Task: estimate the ML-PBEsol result for the (101) surface of TaCr3W8N8 [C2/m].
Answer: surface energy 2.83 J/m2

Task: estimate the ML-r²SCAN result for B6 Nb2 Ti3 (010) [Cmmm, No. 65].
Answer: surface energy 2.85 J/m2

Q: What does ML-r2SCAN+rVV10 give for the (011) surface of YRu3Si2 [Cccm]?
A: The surface energy is 2.30 J/m2.

Task: estimate the ML-r²SCAN result for the (011) surface of LuGd3Be4O10 [P1].
Answer: surface energy 1.31 J/m2

Q: What does ML-r2SCAN+rVV10 give for ordered Sn2PtTe0.25Se1.25S2.5 (10-2) [P1, No. 1]?
A: The surface energy is 0.50 J/m2.

Q: What does ML-r²SCAN give for the (100) face of PtO2 (platinum dioxide) [P42/mnm, No. 136]?
A: The surface energy is 1.79 J/m2.

Q: What does ML-r²SCAN give for the (10-1) surface of BaNa2Li2EuPb2O8 [P21/c]?
A: The surface energy is 0.64 J/m2.

Q: What does ML-r2SCAN+rVV10 give for the (001) face of Sc2Te3 (scandium(III) telluride) [Fddd, No. 70]?
A: The surface energy is 0.54 J/m2.

Q: What does ML-r²SCAN give for the (211) surface of Hf3Sc9Te2PtAu6 [Fm-3m]?
A: The surface energy is 1.35 J/m2.

Task: estimate the ML-r²SCAN result for the (010) surface of Si5C2N4 [Cm].
Answer: surface energy 2.97 J/m2

Task: estimate the ML-r²SCAN result for Ge2 Mn13 (101) [P-1, No. 2].
Answer: surface energy 1.52 J/m2

Q: What does ML-r²SCAN give for the (001) surface of LiNbSiO5 [P21/c]?
A: The surface energy is 1.04 J/m2.